# Machine-learning estimates for real and hypothetical materials

We ran ML-r2SCAN on tetragonal Au2AlZr3 (P4/mmm) and found that its free-carrier plasma frequency is 4.49 eV.

When amorphous Sb77Y23 oxide is calculated with ML-r²SCAN with HSE06's shift (remark: a learned potential made the glass; this method failed a lab check), the predicted Tauc optical gap is 3.26 eV.

We ran ML-r2SCAN on rhombohedral Al4Mo2Fe (R-3m) and found that its free-carrier plasma frequency is 2.63 eV.

When the (110) surface of In2SiSe (I-42d) is calculated with ML-r²SCAN+rVV10, the ionisation energy is 5.15 eV.